Machine-learning estimates for materials that may not exist:

[ML-r²SCAN+rVV10] P42/mnm TiO2(110) on Cmcm NiB(010) (remark: this method failed a lab check): ideal work of separation (W_sep) = 0.78 J/m²
[ML-r²SCAN] W5Si3/c-BN(110): areal energy density of the interface = 3.94 J/m²
[ML-r²SCAN] Dy9Y6Ni6BiAs2 [I-42m]: shear modulus = 30.6 GPa
[ML-r²SCAN+rVV10 with HSE06 band edges] orthorhombic perovskite-structured CaSnO3(001)/In(101) interface: electron injection barrier = 0.63 eV
[ML-r²SCAN] Sc(BrO3)(TeO4) [P3]: predicted band-gap energy = 3.65 eV
[an ML model of a dielectric-dependent hybrid + SOC] La0.5Y0.5Al0.25Sc0.75O3–SrGeO3 heterointerface, pseudomorphic on LaAl0.5Y0.5O3(001) (remark: this method failed a lab check): conduction band step from La0.5Y0.5Al0.25Sc0.75O3 to SrGeO3 = -3.81 eV
[ML-r²SCAN+U] NaHf2Ti4Cr3F29 [Pca21]: hole effective mass mh* = 23.6 m₀
[ML-r²SCAN with HSE06 band edges] LiSbF6 [R-3], hydrogen in an interstitial position, in the growth that favours it most (remark: further charges may be stable): midgap formation energy = 0.08 eV